Estimates for ideal, clean interfaces

Ho(0001) [P6_3/mmc]/Ir2Si(010) [Pnma] interface
functional: ML-estimated r2SCAN+rVV10
work of separation W_sep: 4.37 J m-2

Ag(100) [Fm-3m]/NbN(10-10) [P-6m2] interface
functional: ML-estimated r2SCAN+rVV10
work of separation W_sep: 1.82 J m-2

Cr2AlC(0001) [P6_3/mmc]/PdCoO2(0001) [R-3m] interface
functional: ML-estimated r2SCAN+rVV10
work of separation W_sep: 6.71 J m-2

ZrGe(110) [Pnma]/HfW2(100) [Fd-3m] interface
functional: ML-estimated r2SCAN+rVV10
work of separation W_sep: 4.07 J m-2

VB(010) [Cmcm]/LaMg(100) [Pm-3m] interface
functional: ML-estimated r2SCAN+rVV10
work of separation W_sep: 2.81 J m-2

Ga(111) [Cmce]/W2C(111) [Pbcn] interface
functional: ML-estimated r2SCAN+rVV10
work of separation W_sep: 3.56 J m-2

Zr2InN(0001) [P6_3/mmc]/SrIn2P2(0001) [P6_3/mmc] interface
functional: ML-estimated r2SCAN+rVV10
remark: this method failed a lab check: work of separation
work of separation W_sep: 2.67 J m-2

NiTe2(0001) [P-3m1]/Mg2Si(111) [Fm-3m] interface
functional: ML-estimated r2SCAN+rVV10
remark: this method failed a lab check: work of separation
work of separation W_sep: 0.72 J m-2

MoS2(0001) [P6_3/mmc]/Ba3P2O8(0001) [R-3m] interface
functional: ML-estimated r2SCAN+rVV10
work of separation W_sep: 0.29 J m-2

CuZn(110)–α-MoB-type MoB(112) interface
functional: ML-estimated r2SCAN+rVV10
remark: this method has passed no lab check, and failed one on pairs that react
work of separation W_sep: 3.32 J m-2

YGe(111) [Cmcm]/Pt2B(0001) [P6_3/mmc] interface
functional: ML-estimated r2SCAN+rVV10
work of separation W_sep: 3.13 J m-2

I4/mcm Ta2B(001) on P-6m2 ZrTe(10-10)
functional: ML-estimated r2SCAN+rVV10
work of separation W_sep: 1.92 J m-2